Q: What does ML-r2SCAN+rVV10 give for orthorhombic RaLaAgTe2Se [No. 63]?
A: The elastic stiffness constant C12 is 28 GPa.